Surrogate-model predictions

SrPd2(110) [Fd-3m] covered by LaRu2(100) [Fd-3m] / surrogate r2SCAN+rVV10 / ideal work of separation (W_sep): 2.68 J/m2
CdS(110) [F-43m] covered by Ti2O(01-11) [P-3m1] / surrogate r2SCAN+rVV10 (remark: this method failed a lab check: work of separation) / ideal work of separation (W_sep): 1.83 J/m2
NdPt2(100) [Fd-3m] covered by Ir(110) [Fm-3m] / surrogate r2SCAN+rVV10 / ideal work of separation (W_sep): 4.57 J/m2
Ca(111) [Fm-3m] covered by Zr5Te6(11-20) [P-3m1] / surrogate r2SCAN+rVV10 / ideal work of separation (W_sep): 1.48 J/m2
Zr5Si3(10-11) [P63/mcm] covered by CoSi2(111) [Fm-3m] / surrogate r2SCAN+rVV10 / ideal work of separation (W_sep): 3.3 J/m2
SnO2(101) [P42/mnm] covered by TiSb2(112) [I4/mcm] / surrogate r2SCAN+rVV10 (remark: this method failed a lab check: work of separation) / ideal work of separation (W_sep): 2.08 J/m2
AlF3(01-12) [R-3c] covered by SiO2(100) [I-42d] / surrogate r2SCAN+rVV10 / ideal work of separation (W_sep): 2.16 J/m2
Mo3Ge(110) [Pm-3n] covered by Ag(100) [Fm-3m] / surrogate r2SCAN+rVV10 / ideal work of separation (W_sep): 2.8 J/m2
TiO2(112) [I41/amd] covered by Cs2S3(010) [Cmc21] / surrogate r2SCAN+rVV10 / ideal work of separation (W_sep): 0.37 J/m2
Pd4S(001) [P-421c] covered by WB2(0001) [P63/mmc] / surrogate r2SCAN+rVV10 / ideal work of separation (W_sep): 5 J/m2
Na(110) bonded to ZnF2(110) / surrogate r2SCAN+rVV10 (remark: this method failed a lab check: a work of adhesion's change between two substrates) / separation work: 1.5 J/m2
Co(0001) bonded to MgTiO3(0001) / surrogate r2SCAN+rVV10 (remark: this method failed a lab check: a work of adhesion's change between two substrates) / separation work: 0.73 J/m2